Estimates, from a fitted model

Hg0.95Mg0.05S has an ML-estimated bandgap that is 0.98 eV.
Bi0.94As0.06: ML-estimated bulk modulus = 34.2 GPa
Update: DyAl2Ag3 ML-estimated volume per atom is 18.67 Å³/atom.
Re: ML-estimated bandgap of Ba2In1.7Fe0.3O5
It's 2.48 eV.
If I recall correctly, Li2Al2S5 has an ML-estimated volume per atom V₀ of 20.7 Å³/atom.
Key facts about ZrTlBiSe4
• ML-estimated thermal conductivity κ: 0.52 W/(m K)
# room-temperature ML-estimated highest optical mode frequency for Zn2B0.94Ta0.06O4H
value = '109 THz'
The room-temperature ML-estimated bandgap for Sr3Sn1.2Bi1.8Se8 is approximately 0.65 eV.
IIRC the ML-estimated unit-cell parameter c of Ce5Sn3Br (#193) is around 6.7 Angstrom.
Al0.74Ga0.26N's room-temperature ML-estimated fundamental gap is 4.9 eV.
Table 1. Selected properties of Ho2InCo2. ML-estimated second-order elastic constant C33: 119 GPa
ML-estimated volume per atom (Cs3GdP1.95As0.05O8): 18.13 Å³
The ML-estimated characteristic Debye temperature of NbAl0.95Ga0.05Ni2 is close to 318 K.
Lab notebook, p. 12: Al2CCl2 (#164), ML-estimated lattice parameter c = 11.07 Å
YBiAu2 (#194) has a room-temperature ML-estimated c lattice parameter of 10.70 Å.
Inset: Te3PbF4; ML-estimated melting point = 853 K.